ML MoTe<sub>2</sub> on a PdBi<sub>2</sub> electrode | ML-r²SCAN+rVV10 | unrelaxed separation energy per unit area: 0.35 J m-2
ML WSSe (Se side down) on a HfSiS electrode | ML-r²SCAN+rVV10 | unrelaxed separation energy per unit area: 0.30 J m-2
ML WSe<sub>2</sub> on a Rh(100) electrode | ML-r²SCAN+rVV10 | unrelaxed separation energy per unit area: 1.35 J m-2
ML PtSe<sub>2</sub> on a ZrSiTe electrode | ML-r²SCAN+rVV10 | unrelaxed separation energy per unit area: 0.27 J m-2
monolayer WSi2N4 on Cu(111) | ML-r²SCAN+rVV10 | unrelaxed separation energy per unit area: 0.45 J m-2
ML SnS<sub>2</sub> on a CoSi<sub>2</sub>(111) electrode | ML-r²SCAN+rVV10 | unrelaxed separation energy per unit area: 0.90 J m-2
monolayer GaSe on ZrSiS | ML-r²SCAN+rVV10 | unrelaxed separation energy per unit area: 0.27 J m-2
ML GaSe on a NbSe<sub>2</sub> electrode | ML-r²SCAN+rVV10 | unrelaxed separation energy per unit area: 0.26 J m-2